Estimates for ideal, clean interfaces

Task: estimate the ML-r2SCAN+rVV10 result for a Pm-3m NdZn(100)/P6<sub>3</sub>/mmc Sr(0001) stack.
Answer: work of separation 1.5 J/m²

Q: What does ML-r2SCAN+rVV10 give for a Pm-3m LuPd(110)/P6/mmm NbAu<sub>2</sub>(10-11) stack?
A: The work of separation is 3.3 J/m².

Task: estimate the ML-r2SCAN+rVV10 result for a P6<sub>3</sub>/mmc Ti<sub>2</sub>InN(0001)/Pm-3m PrHg(110) stack.
Answer: work of separation 2.7 J/m²

Task: estimate the ML-r2SCAN+rVV10 result for a P6<sub>3</sub>/mmc BN(0001)/Pnma TlAgTe(001) stack.
Answer: work of separation 0.3 J/m²

Task: estimate the ML-r2SCAN+rVV10 result for an Immm Ti<sub>3</sub>B<sub>4</sub>(001)/P6/mmm SrPd<sub>5</sub>(11-21) stack.
Answer: work of separation 4 J/m²

Task: estimate the ML-r2SCAN+rVV10 result for a P6<sub>3</sub>/mmc WB<sub>2</sub>(0001)/Fd-3m HfMo<sub>2</sub>(110) stack.
Answer: work of separation 5.1 J/m²

Q: What does ML-r2SCAN+rVV10 give for Fm-3m Cu(110) on R-3m Bi(01-12)?
A: The work of separation is 1.7 J/m².

Task: estimate the ML-r2SCAN+rVV10 result for Fm-3m Ca(110) on I4/mcm Pt3Ge(112).
Answer: work of separation 3.8 J/m²

Q: What does ML-r2SCAN+rVV10 give for C2/m NbSb2(001) on P2/c InTaO4(11-1) (remark: this method failed a lab check: work of separation)?
A: The work of separation is 1.7 J/m².

Task: estimate the ML-r2SCAN+rVV10 result for a P6<sub>3</sub>/mmc Cd(0001)/P4/nmm AgLaOS(001) stack (remark: this method failed a lab check: work of separation).
Answer: work of separation 1.4 J/m²

Task: estimate the ML-r2SCAN+rVV10 result for the Zr(0001)/corundum-structured In<sub>2</sub>O<sub>3</sub>(11−20) interface (remark: this method failed a lab check: a work of adhesion's change between two substrates).
Answer: work of separation 5.1 J/m²

Q: What does ML-r2SCAN+rVV10 give for a Pm-3m NbIr<sub>3</sub>(111)/Fm-3m Pd(100) stack?
A: The work of separation is 4.5 J/m².

Q: What does ML-r2SCAN+rVV10 give for Pnma IrGe(001) on Cmce Bi2TeO6(010) (remark: this method failed a lab check: work of separation)?
A: The work of separation is 1.6 J/m².

Task: estimate the ML-r2SCAN+rVV10 result for a R-3m Tl<sub>2</sub>O(0001)/Fm-3m MgO(100) stack.
Answer: work of separation 0.5 J/m²

Q: What does ML-r2SCAN+rVV10 give for a Fm-3m Ir(110)/R-3m Sr<sub>2</sub>NI(11-20) stack (remark: this method failed a lab check: work of separation)?
A: The work of separation is 2 J/m².

Q: What does ML-r2SCAN+rVV10 give for the La(001)/CaWO<sub>4</sub>(001) interface (remark: this method failed a lab check: a work of adhesion's change between two substrates)?
A: The work of separation is 1.2 J/m².

Q: What does ML-r2SCAN+rVV10 give for a R-3c Ni<sub>3</sub>C(11-23)/Pm-3m CoAl(110) stack?
A: The work of separation is 4.2 J/m².

Q: What does ML-r2SCAN+rVV10 give for a P-4m2 InGaP<sub>2</sub>(100) [zincblende (110)]/Pm-3m KMgF<sub>3</sub>(100) stack?
A: The work of separation is 0.4 J/m².

Q: What does ML-r2SCAN+rVV10 give for a Pm-3m HoMg(100)/I4/mmm CaO<sub>2</sub>(001) stack (remark: this method failed a lab check: work of separation)?
A: The work of separation is 8.4 J/m².

Q: What does ML-r2SCAN+rVV10 give for a Pm-3m FeRh(110)/P6<sub>3</sub>mc CdS(10-10) stack (remark: this method failed a lab check: work of separation)?
A: The work of separation is 1.4 J/m².

Task: estimate the ML-r2SCAN+rVV10 result for C2/m Lu2Si2O7(110) on R-3m RbLaO2(0001).
Answer: work of separation 0.3 J/m²

Q: What does ML-r2SCAN+rVV10 give for a Pm-3m TlBr(110)/Cmcm BaPdS<sub>2</sub>(110) stack?
A: The work of separation is 0.5 J/m².

Task: estimate the ML-r2SCAN+rVV10 result for I41/amd Mo2N(001) on Pm-3m ScAl3(111).
Answer: work of separation 2.9 J/m²

Task: estimate the ML-r2SCAN+rVV10 result for a P4<sub>2</sub>/n Hf<sub>3</sub>Ge(110)/P6<sub>3</sub>/mmc WS<sub>2</sub>(0001) stack (remark: this method failed a lab check: work of separation).
Answer: work of separation 2.3 J/m²